Formula; Space group; Case; Method; Remark; Result
MnBr2 in bilayer form; -; -; ML-r2SCAN+rVV10; this method failed a lab check; work of separation 0.195 J/m²
AgNb2PS10; C2/c; -; ML-r2SCAN+rVV10; -; electron effective mass 3.1 electron masses
RuIn14LiO24; P-1; (010) surface, from the bulk band edges; ML-r2SCAN+U; -; ionization energy 6.08 eV
NaRb2KSiI6; I4/m; -; ML-r2SCAN+rVV10; -; hole mass 2.11 m_e